# Neural-network predictions (not first-principles results)

Within ML-r2SCAN meta-GGA, Co-Zr-W metallic glass (14 at.% Zr and 6 at.% W, balance Co) (remark: a learned potential made the glass) is found to have an energy of formation ΔE_f of 0.06 eV atom⁻¹.

Within ML-r2SCAN+U, Cu2BaO3 [Immm, no. 71] is found to have an average electron effective mass of 1.91 m₀.

Within ML-HSE06 with spin–orbit coupling, In0.6875Ga0.3125As0.25P0.75/Ga0.25Al0.75As on GaAs(001) (remark: this method failed a lab check) is found to have a valence band lineup (In0.6875Ga0.3125As0.25P0.75 measured from Ga0.25Al0.75As) of 0.20 eV.

La3Sb5O12 [P321] was studied in ML-r2SCAN meta-GGA, where its estimated band gap equals 3.10 eV.

a-Sb-Te-As (29 at.% Te and 13 at.% As, balance Sb) was studied in ML-r2SCAN with HSE06's shift (remark: a learned potential made the glass; this method failed a lab check), where its estimated Tauc-plot optical bandgap equals 0.32 eV.

Tl4AsSe2NO11 [P2_1, no. 4] was studied in ML-r2SCAN meta-GGA, where its low-frequency dielectric constant equals 14.8.

Within ML-r2SCAN+rVV10, the dilute limit of Cu doping in Al (aluminum) [R-3m, no. 166] is found to have a dissolution energy from the elemental solute of 0.09 eV.

Within ML-r2SCAN+rVV10, the (100) surface of Mg2NbN3 [P42/mmc] is found to have an E_vac − E_F of 3.94 eV.

GaCo4Nb [F-43m, no. 216] was studied in ML-r2SCAN meta-GGA, where its plasma frequency equals 2.93 eV.

Within ML-r2SCAN+rVV10, C4F24B2ZnN4 [P2_12_12, no. 18] is found to have a compression modulus of 13.1 GPa.

the interface of Si1−xGex (x = 0.25) with Hg0.3125Cd0.0625Mg0.625S, coherently strained to (001)-oriented Si0.5Ge0.5 was studied in ML-HSE06 with spin–orbit coupling (remark: this method failed a lab check), where its valence band lineup (Si0.75Ge0.25 measured from Hg0.3125Cd0.0625Mg0.625S) equals 1.45 eV.

C13H13AuN2O2S [P-1] was studied in ML-r2SCAN+rVV10, where its hole mass equals 5.9 m₀.

Al14Sr15Po3O42 [Cc, no. 9] (temperature: 300) was studied in ML-r2SCAN meta-GGA, where its mean κ_lat at 300 K with no phonon–isotope scattering (r2SCAN phonon BTE) equals 1.16 W/m-K.

In2O6 [R-3c, no. 167] was studied in ML-r2SCAN meta-GGA, where its compression modulus equals 114 GPa.

Sc2GeIr3Rh2 [Pbam, no. 55] was studied in ML-r2SCAN meta-GGA, where its shear modulus G equals 103 GPa.

Antimony on the indium site in ordered In0.25Ga0.75Sb [P-43m, no. 215] was studied in ML-DD-RSH-CAM (remark: further charges may be stable), where its trap level E_t − E_v (0/+) equals 0.63 eV.

The (201) facet of AlTi7Te5C2 [P4_2/mmc, no. 131] was studied in ML-r2SCAN meta-GGA, where its NH3 adsorption energy (r2SCAN) equals -1.23 eV.

Within ML-r2SCAN+U+rVV10, GeWO2Au4 [C2/m, no. 12] is found to have a compression modulus of 126 GPa.

Within ML-r2SCAN+rVV10, a-Te-Se-Y (41 at.% Se and 5 at.% Y, balance Te) (remark: a learned potential made the glass) is found to have a gravimetric density of 5.25 g cm⁻³.

Within ML-r2SCAN meta-GGA, BaPbB2O5 [C2] is found to have an average electron effective mass of 1.19 m₀.

BiAlYCO6 [R3, no. 146] was studied in ML-HSE06 hybrid DFT, where its estimated band gap equals 2.87 eV.

Within ML-r2SCAN meta-GGA, Fe-Co-W-B metallic glass (26 at.% Co, 18 at.% W and 14 at.% B, balance Fe) (remark: a learned potential made the glass) is found to have a gravimetric density of 10.65 g cm⁻³.

Within ML-HSE06 with spin–orbit coupling, the interface of InxAl1−xAs (x = 0.625) with In0.8125Al0.1875As0.75Sb0.25, coherently strained to (001)-oriented In0.9375Ga0.0625As (remark: this method failed a lab check) is found to have a conduction band lineup (In0.8125Al0.1875As0.75Sb0.25 measured from In0.625Al0.375As) of -0.17 eV.

Within ML-r2SCAN+rVV10 with HSE06 band edges, the ZnGa2Se4 (100)/MoSe2 (0001) interface is found to have a valence band lineup (ZnGa2Se4 measured from MoSe2) of -1.64 eV.

Within ML-r2SCAN meta-GGA, the (210) facet of Ta2Zr2LuYN8 [P1, no. 1] is found to have a VBM depth below vacuum of 4.45 eV.

Sr2LuMn2FeO9 [Pnma] was studied in ML-r2SCAN+U, where its compression modulus equals 183 GPa.

Interstitial tellurium (Te(i)) diffusion in Dy2PbTe4 [Pnma, no. 62] (path: the easiest) was studied in ML-r2SCAN+rVV10 on a learned potential's paths, where its migration energy barrier equals 0.36 eV.

Within ML-r2SCAN meta-GGA, a copper substitutional on aluminum in Al2O3 (aluminum oxide) [R-3c, no. 167] (remark: further charges may be stable) is found to have a trap level E_t − E_v (0/+) of 1.16 eV.

U3PbK4O12 [Pmmn, no. 59] was studied in ML-r2SCAN meta-GGA, where its shear modulus G equals 41.2 GPa.

Within ML-HSE06 with spin–orbit coupling, the interface of Al0.75Ga0.25As0.9375Sb0.0625 with InAs1−xPx (x = 0.75), coherently strained to (001)-oriented AlAs0.75P0.25 (remark: this method failed a lab check) is found to have a valence band lineup (Al0.75Ga0.25As0.9375Sb0.0625 measured from InAs0.25P0.75) of -0.15 eV.

Within ML-r2SCAN meta-GGA, NiCuGa8AlTiHf2 [I-4m2, no. 119] is found to have an enthalpy of formation of -0.42 eV atom⁻¹.

a-Se-Ge-In (38 at.% Ge and 13 at.% In, balance Se) was studied in ML-r2SCAN+rVV10 (remark: a learned potential made the glass), where its energy of formation ΔE_f equals -0.22 eV atom⁻¹.